ML estimates (not simulated directly):

We ran ML-r2SCAN+rVV10 on La3BiS in P6_3/mmc and found that its square root of the mean-square Fermi velocity is 2.90 ×10⁵ m/s.
We ran ML-DFT-r2SCAN on Ti6Ta2Mo in P-3m1 and found that its square root of the mean-square Fermi velocity is 2.48 ×10⁵ m/s.
When Nb2Zn5 in Pbam is calculated with ML-DFT-r2SCAN, the square root of the mean-square Fermi velocity is 3.62 ×10⁵ m/s.
When Rh2Ag5Au5 in C2/m is calculated with ML-DFT-r2SCAN, the square root of the mean-square Fermi velocity is 5.28 ×10⁵ m/s.
When Hf4AgC2Al in P-6m2 is calculated with ML-DFT-r2SCAN, the square root of the mean-square Fermi velocity is 4.32 ×10⁵ m/s.
When Sc10Al10IrPt in Imm2 is calculated with ML-DFT-r2SCAN, the square root of the mean-square Fermi velocity is 2.27 ×10⁵ m/s.
We ran ML-DFT-r2SCAN on La4Ag3Sr in Pmm2 and found that its square root of the mean-square Fermi velocity is 2.85 ×10⁵ m/s.
When Zn3Al8 in Pm-3m is calculated with ML-DFT-r2SCAN, the square root of the mean-square Fermi velocity is 13.1 ×10⁵ m/s.
We ran ML-DFT-r2SCAN on HfTi3Fe2Sb3 in Pm and found that its square root of the mean-square Fermi velocity is 2.11 ×10⁵ m/s.
When Ag2TeSe2 in P2_1/m is calculated with ML-DFT-r2SCAN, the square root of the mean-square Fermi velocity is 4.88 ×10⁵ m/s.
When In2Pt2Co in Immm is calculated with ML-DFT-r2SCAN, the square root of the mean-square Fermi velocity is 6.79 ×10⁵ m/s.
We ran ML-DFT-r2SCAN on Sr6InSc2 in Immm and found that its square root of the mean-square Fermi velocity is 2.09 ×10⁵ m/s.